Estimates for ideal, clean interfaces

HoHg(111) deposited on NdB$_6$(111); surrogate r2SCAN+rVV10; ideal work of separation 2.03 J/m2
TiSi$_2$(010) (Cmcm) deposited on Ag$_2$O$_3$(010); surrogate r2SCAN+rVV10 (remark: this method failed a lab check: work of separation); ideal work of separation 9.35 J/m2
VTc(100) deposited on CdTe(100); surrogate r2SCAN+rVV10 (remark: this method failed a lab check: work of separation); ideal work of separation 2.34 J/m2
I4/mcm Ta5Si3(101) on Cmcm YGe(001); surrogate r2SCAN+rVV10; ideal work of separation 2.7 J/m2
ScB$_{12}$(111) deposited on AlSb(111)B; surrogate r2SCAN+rVV10 (remark: this method failed a lab check: work of separation); ideal work of separation 1.58 J/m2
R-3 Ba2BiSbO6(0001) on P-3m1 La2O3(0001); surrogate r2SCAN+rVV10; ideal work of separation 0.68 J/m2
Ni$_3$Se$_2$(10-11) deposited on Ni$_3$P(110); surrogate r2SCAN+rVV10; ideal work of separation 1.71 J/m2
RuO$_2$(101) deposited on Al$_4$CO$_4$(110); surrogate r2SCAN+rVV10 (remark: this method failed a lab check: work of separation); ideal work of separation 1.17 J/m2
NbO(100) deposited on CdTe(100); surrogate r2SCAN+rVV10 (remark: this method failed a lab check: work of separation); ideal work of separation 1.67 J/m2
Pm-3m YPd3(100) on P63/mmc LaSeF(10-10); surrogate r2SCAN+rVV10 (remark: this method failed a lab check: work of separation); ideal work of separation 1.1 J/m2
AlB$_2$(10-12) deposited on HfSi$_2$(021); surrogate r2SCAN+rVV10; ideal work of separation 1.99 J/m2
Hf$_3$AlN(021) deposited on SrO(100); surrogate r2SCAN+rVV10 (remark: this method failed a lab check: work of separation); ideal work of separation 1.15 J/m2
Pm-3m ZrIr3(110) on Fm-3m K2SiF6(110); surrogate r2SCAN+rVV10 (remark: this method failed a lab check: work of separation); ideal work of separation 0.6 J/m2
PtCoO$_2$(01-12) deposited on LuVO$_4$(110); surrogate r2SCAN+rVV10 (remark: this method failed a lab check: work of separation); ideal work of separation 1.06 J/m2
Pb(111) on Li2O(110) (antifluorite structure); surrogate r2SCAN+rVV10 (remark: this method failed a lab check: a work of adhesion's change between two substrates); ideal work of separation 0.51 J/m2
Ti$_5$Si$_3$(10-11) deposited on Sn(101); surrogate r2SCAN+rVV10; ideal work of separation 2.52 J/m2